compound  space group  system  functional  remark  result
dimolybdenum boride on top of silicon(001)  -  -  ML-r2SCAN with HSE06 band edges  this method failed a lab check  n-type SBH 0.5 eV
monoclinic CsBe2InF8  C2/m, #12  -  ML-r²SCAN  -  m_h* 15 m_0
triclinic C8H10Cu2I3NO2  P-1, #2  O vacancy defect (VO)  ML-DD-RSH-CAM  further charges may be stable  trap level E_t − E_v (0/-) 2.4 eV
trigonal BaSr2MgSi2O8  P-3m1, #164  H in an interstitial position (H_i), in the growth limit that most favours this defect  ML-r2SCAN with HSE06 band edges  further charges may be stable  E_form (E_F at midgap) 1.5 eV
Hg6Si2O7  C2/m  -  ML-r2SCAN, quasi-harmonic to first order  -  average linear CTE at room temperature (r2SCAN) 10 ppm/K
tetragonal SiB2S  I-42d, #122  -  ML-r²SCAN  -  static dielectric constant κ 10
single-layer WSSe (S side down) contacted by rhodium(111)  -  -  ML-r2SCAN+rVV10  -  work of adhesion W_adh for rigid separation 1.4 J m⁻²
tungsten diphosphide on top of c-BN(110)  -  -  ML-r²SCAN  -  interfacial energy per unit area (γ_int) 4.1 J m⁻²
CaxPb1−xHfO3 (x = 0.5)/KTaxSb1−xO3 (x = 0.5) heterostructure grown on KNbO3(001)  -  -  an ML model of a dielectric-dependent hybrid+SOC  this method failed a lab check  valence band offset of Ca0.5Pb0.5HfO3 with respect to KTa0.5Sb0.5O3 1.4 eV
monoclinic Li5AsO  C2/m, #12  -  ML-HSE  -  estimated bandgap energy 2.2 eV
monoclinic GdBi3O6  Pc, #7  -  ML-HSE  -  high-frequency dielectric constant ε_∞ 5.2
Bi2Si2O7  Fd-3m  Bi and Si on each other's sites, charge: 0  ML-r²SCAN  -  formation energy of a close antisite pair 3.1 eV
monoclinic Zr3Ge  Cm, #8  -  ML-r²SCAN  -  bulk elastic modulus 110 GPa
trigonal Hg4PtO3  P3121, #152  -  ML-r2SCAN+rVV10  -  G-modulus 16 GPa
tetragonal YRuIrSi2  I-4m2, #119  -  ML-r²SCAN  -  G-modulus 108 GPa
rhombohedral Zr2CH (10-14)  R-3m, #166  -  ML-GGA-PBEsol  -  WF 3.5 eV
melt-quenched amorphous Y29.3Hf11Ti2.1O32.2N25.3  -  -  ML-r2SCAN with HSE06's shift  a learned potential made the glass; this method failed a lab check  estimated Tauc bandgap E_g 3.2 eV
monoclinic SrCu(OH)4·H2O (001)  P2/c, #13  from the bulk band edges  ML-r²SCAN  -  VBM depth below vacuum 4.4 eV
trigonal CuGa3  P3, #143  -  ML-r2SCAN, quasi-harmonic to first order  -  average linear CTE at room temperature (r2SCAN) 20 ppm/K
monoclinic CaHgI2Br2 (001)  P2/c, #13  -  ML-r2SCAN+rVV10  -  surface energy per unit area 0.1 J m⁻²
a-ZrO2–largely disordered LaNb interface  -  -  ML-r²SCAN  a learned potential made the glass; this method failed a lab check  effective work function (EWF) 3.5 eV
orthorhombic ScNbAl2O6 (010)  Pna21, #33  -  ML-r²SCAN  -  surface energy per unit area 1.6 J m⁻²
orthorhombic Hg8Te9S7  Cmme, #67  -  ML-r2SCAN+rVV10  -  Tr(κ_L)/3 of the isotopically pure material at room temperature (BTE, r2SCAN functional) 0.4 W m⁻¹ K⁻¹
rhombohedral calcium stannate (0001) deposited on tetragonal HgCdTe2(100) [zincblende (110)]  -  -  ML-r2SCAN+rVV10 with HSE06 band edges  -  valence band offset of CaSnO3 with respect to HgCdTe2 -1.7 eV